Please note that all values here are machine-learned estimates of the indicated method's results, not actual calculations or measurements. Some random noise has been added.

Note on SnO2 (110) coated with Au (111), with an amount of magnesium equivalent to 1/4 ML at the boundary (remark: this method failed a lab check: a work of adhesion's change between two substrates): work of separation after relaxation with surrogate r²SCAN+rVV10 is about 1.86 J/m2.
With the surrogate HSE06 functional, the complex binding energy for neutral pair from neutral constituents (positive if bound) for the Br<sub>Ge</sub>–P<sub>Ge</sub> center in zinc-blende SiGe (alloy in an ordered configuration) works out to 0.82 eV.
Using surrogate r2SCAN, we find that the relaxed separation work (lower of the values for leaving the impurity on the film or on the substrate) for Zn (0001) bonded to rutile-type SiO2 (100) with aluminum at a dose of 9.0e14 cm^-2 in between (remark: not checked against measurements) is about 0.5 J/m2.
Surrogate HSE06 | interstitial Hf next to interstitial Zn in rutile TiO2 (P42/mnm) | E_bind for neutral pair from neutral constituents (isolated defects minus complex) | -0.9 eV
